Q: What does ML-hybrid DFT (HSE06) give for the point defect Hᵢ in Nb2 O8 Zn1 Zr1 in P2 (remark: further charges may be stable)?
A: The E(+1/0) - E_VBM is 4.19 eV.

Q: What does ML-hybrid DFT (HSE06) give for the point defect Bi(Ca) in Ba2 Bi2 Ca1 in Cmc2₁ (remark: further charges may be stable)?
A: The E(+1/0) - E_VBM is 0.83 eV.

Task: estimate the ML-hybrid DFT (HSE06) result for Sb on Sn's site in Mg2SnSiAs4 in I-4 (remark: further charges may be stable).
Answer: E(+1/0) - E_VBM 1.43 eV

Task: estimate the ML-r²SCAN with HSE06 band edges result for the point defect La(Hg) in Hg1 S2 Zn1 in P4̄m2 (remark: further charges may be stable).
Answer: E(+1/0) - E_VBM 1.53 eV

Task: estimate the ML-DD-RSH-CAM result for the point defect V(Si) in orthorhombic inverse perovskite Sr₃SiO (remark: further charges may be stable).
Answer: E(+1/0) - E_VBM 0.66 eV

Q: What does ML-hybrid DFT (HSE06) give for the point defect Cdᵢ in Cd3 S1 Te2 in P3m1 (remark: further charges may be stable)?
A: The E(+1/0) - E_VBM is 0.97 eV.

Task: estimate the ML-hybrid DFT (HSE06) result for the point defect La(Sr) in Cu2 O7 Sr4 in P2₁/c (remark: further charges may be stable).
Answer: E(+1/0) - E_VBM 1.58 eV

Task: estimate the ML-hybrid DFT (HSE06) result for the point defect Sn(As) in As4 Fe1 Si4 in P1 (remark: further charges may be stable).
Answer: E(+1/0) - E_VBM 0.29 eV

Task: estimate the ML-r²SCAN with HSE06 band edges result for a substitutional vanadium impurity at the Mg site in Cd1 Mg5 O6 in C2/m (remark: further charges may be stable).
Answer: E(+1/0) - E_VBM 3.52 eV

Task: estimate the ML-r²SCAN+rVV10 with HSE06 band edges result for Al vacancy in CsAl3SnSb2 in Ama2 (remark: further charges may be stable).
Answer: E(+1/0) - E_VBM 0.16 eV

Q: What does ML-hybrid DFT (HSE06) give for the point defect Gaᵢ in LiGaTe₂ (lithium gallium telluride) in I4̄2d (remark: further charges may be stable)?
A: The E(+1/0) - E_VBM is 2.09 eV.

Task: estimate the ML-hybrid DFT (HSE06) result for the point defect Zr(Ti) in Pb₂ZrTiO₆ (PZT 50/50) in Cc (remark: further charges may be stable).
Answer: E(+1/0) - E_VBM 0.14 eV

Task: estimate the ML-r²SCAN+rVV10 with HSE06 band edges result for the point defect Ca(K) in K₃Sb (potassium antimonide) in Fm3̄m (remark: further charges may be stable).
Answer: E(+1/0) - E_VBM 1.47 eV

Q: What does ML-r²SCAN+rVV10 with HSE06 band edges give for Tl on S's site in Tl2SiS3 in P-1 (remark: further charges may be stable)?
A: The E(+1/0) - E_VBM is 1.98 eV.

Q: What does ML-hybrid DFT (HSE06) give for the point defect Ta(Bi) in BiTaO₄ (bismuth tantalate) in C2/c (remark: further charges may be stable)?
A: The E(+1/0) - E_VBM is 3.61 eV.

Task: estimate the ML-hybrid DFT (HSE06) result for Br on O's site in Bi2O2Se in C2/c (remark: further charges may be stable).
Answer: E(+1/0) - E_VBM 1.61 eV

Q: What does ML-hybrid DFT (HSE06) give for Dy on Ag's site in Ag2MgSnS4 in I-4 (remark: further charges may be stable; 4f levels left out)?
A: The E(+1/0) - E_VBM is 1.62 eV.

Task: estimate the ML-r²SCAN with HSE06 band edges result for P on Ge's site in CdGeP2 in P-1 (remark: further charges may be stable).
Answer: E(+1/0) - E_VBM 1.28 eV

Q: What does ML-r²SCAN+rVV10 with HSE06 band edges give for the point defect Br(Se) in Hg3 Mg1 Se4 in P4̄3m (remark: further charges may be stable)?
A: The E(+1/0) - E_VBM is 0.74 eV.

Task: estimate the ML-r²SCAN with HSE06 band edges result for N on Sc's site in Mg3Sc5N7 in R3m (remark: further charges may be stable).
Answer: E(+1/0) - E_VBM 0.73 eV

Q: What does ML-r²SCAN with HSE06 band edges give for the point defect Cᵢ in C₁₅H₉NO₆ in P1̄ (remark: further charges may be stable)?
A: The E(+1/0) - E_VBM is 1.20 eV.

Q: What does ML-r²SCAN with HSE06 band edges give for Br on S's site in Ca2P2S6 in P21/c (remark: further charges may be stable)?
A: The E(+1/0) - E_VBM is 2.22 eV.

Q: What does ML-hybrid DFT (HSE06) give for the point defect V(P) in Li5 P3 Ti1 in Pmmm (remark: further charges may be stable)?
A: The E(+1/0) - E_VBM is 1.11 eV.

Q: What does ML-hybrid DFT (HSE06) give for Pt on Mg's site in Mg3ZnO4 in Cm (remark: further charges may be stable)?
A: The E(+1/0) - E_VBM is 1.97 eV.